Machine-learning estimates, not calculations

crystal & method & remark & W$_{sep}$ [J/m²] \\
\hline
arsenic triselenide (010) with a NdPdBi(110) overlayer & ML-r2SCAN+rVV10 & - & 0.94 \\
hexagonal yttrium disilicide (10$\bar{1}$1) with a Pd$_{3}$B(001) overlayer & ML-r2SCAN+rVV10 & - & 2.84 \\
lanthanum tantalate (001) with a potassium sulfate (001) overlayer & ML-r2SCAN+rVV10 & - & 0.85 \\
tin(101) with an yttrium monosilicide (010) overlayer & ML-r2SCAN+rVV10 & - & 1.67 \\
yttrium borate (100) with a cadmium cyanamide (01$\bar{1}$2) overlayer & ML-r2SCAN+rVV10 & - & 1.21 \\
indium bismuthide (001) with a molybdenum digermanide (100) overlayer & ML-r2SCAN+rVV10 & - & 1.2 \\
AlInAs$_{2}$(001) [zincblende (100)] with a zirconium oxysulfide (100) overlayer & ML-r2SCAN+rVV10 & - & 1.67 \\
Fd-3m TiW(111) [bcc (111)] on P42/mnm MgH2(101) & ML-r2SCAN+rVV10 & this method failed a lab check: work of separation & 2.21 \\
neodymium orthoborate (011) with a rhenium(0001) overlayer & ML-r2SCAN+rVV10 & this method failed a lab check: work of separation & 1.08 \\
zinc metavanadate (001) with a tungsten diphosphide (010) overlayer & ML-r2SCAN+rVV10 & this method failed a lab check: work of separation & 0.74 \\
boron oxide (01$\bar{1}$1) covered by osmium(0001) & ML-r2SCAN+rVV10 & this method failed a lab check: a work of adhesion's change between two substrates & 0.53 \\
C2/c Cu6Sn5(100) on F-43m LiZnP(110) & ML-r2SCAN+rVV10 & this method failed a lab check: work of separation & 1 \\
MgCu$_{2}$(110) with a palladium monogermanide (111) overlayer & ML-r2SCAN+rVV10 & - & 2.69 \\
cubic lanthanum(110) with an erbium(10$\bar{1}$0) overlayer & ML-r2SCAN+rVV10 & - & 1.86 \\
BaCu$_{2}$Se$_{2}$(001) with a LiPd(10$\bar{1}$1) overlayer & ML-r2SCAN+rVV10 & this method failed a lab check: work of separation & 2.19 \\
Zn(0001) on RuO2(101) (rutile structure) & ML-r2SCAN+rVV10 & this method has passed no lab check, and failed one on pairs that react & 1.59 \\
molybdenum disilicide (001) with an aluminum(100) overlayer & ML-r2SCAN+rVV10 & - & 2.38 \\
Ti$_{3}$AlC(100) with a tantalum dioxide (100) overlayer & ML-r2SCAN+rVV10 & - & 2.13 \\
Co(0001) on ZrN(110) (rock salt structure) & ML-r2SCAN+rVV10 & this method has passed no lab check, and failed one on pairs that react & 3.39 \\
lead tungstate (101) covered by gold(001) & ML-r2SCAN+rVV10 & this method failed a lab check: a work of adhesion's change between two substrates & 0.54 \\
sodium(100) with a Cu$_{3}$Al(001) overlayer & ML-r2SCAN+rVV10 & - & 1.33 \\
strontium fluoride (111) with a titanium aluminide (001) overlayer & ML-r2SCAN+rVV10 & this method failed a lab check: work of separation & 0.72 \\
Fm-3m Al(111) on P4/mbm Hf3Ge2(110) & ML-r2SCAN+rVV10 & - & 2.95 \\
potassium phosphide (0001) with a Ti$_{2}$GaC(0001) overlayer & ML-r2SCAN+rVV10 & this method failed a lab check: work of separation & 0.57 \\
dicalcium germanide (001) with an indium fluoride (01$\bar{1}$2) overlayer & ML-r2SCAN+rVV10 & - & 2.21 \\
P6/mmm ThNi2(0001) on P21/c HfO2(10-1) & ML-r2SCAN+rVV10 & this method failed a lab check: work of separation & 1.92 \\
R-3m CdCl2(0001) on Fm-3m NaI(100) & ML-r2SCAN+rVV10 & - & 0.16 \\
sodium oxide (110) covered by cerium(001) & ML-r2SCAN+rVV10 & this method failed a lab check: a work of adhesion's change between two substrates & 1.55 \\
Pm-3m ScRh3(111) on Imm2 Cu2SnTe3(121) & ML-r2SCAN+rVV10 & - & 2.64 \\
KDyS$_{2}$(10$\bar{1}$4) with a gold(100) overlayer & ML-r2SCAN+rVV10 & this method failed a lab check: work of separation & 1.02 \\
P-6m2 LiPd(10-10) on P6/mmm ScB2(10-11) & ML-r2SCAN+rVV10 & - & 2.91 \\
Pm-3m Ni3Si(111) on Fddd TiSi2(010) & ML-r2SCAN+rVV10 & - & 3.66 \\